Machine-learning estimates, not calculations

We ran ML-estimated r²SCAN+rVV10 on the strontium pyroniobate (010)/platinum diphosphide (110) interface and found that its W_sep is 0.69 J/m^2.